Estimated by a model fitted to DFT

{"compound": "4H-SiC", "system": "extra Ni atom between lattice sites and a vacancy left by a missing Si atom on neighbouring sites", "method": "ML-HSE06", "remark": "shallow levels aren't counted", "distance of the +1/0 level below the conduction band [eV]": 2.6}
{"compound": "monoclinic ZrO2", "space_group": "P21/c", "system": "complex of a Na_Zr substitution and a W_Zr substitution", "method": "ML-HSE06", "remark": "shallow levels aren't counted", "distance of the +1/-1 level below the conduction band [eV]": 4.02}
{"compound": "monoclinic HfO2", "system": "complex of a Fe_Hf substitution and a Cu_i interstitial", "method": "ML-HSE06", "remark": "shallow levels aren't counted", "0/-1 transition level relative to the CBM (downward) [eV]": 2.51}
{"compound": "wurtzite ZnO", "space_group": "P63mc", "system": "Ta_Zn-Cu_i complex", "method": "surrogate HSE06", "remark": "shallow levels aren't counted", "CBM-referenced depth of ε(+3/+2) [eV]": 0.86}
{"compound": "β-Ga2O3", "system": "Mo_Ga substitution beside a Fe atom occupying a Ga site", "method": "ML-HSE06", "remark": "shallow levels aren't counted", "CBM-referenced depth of ε(+1/0) [eV]": 1.13}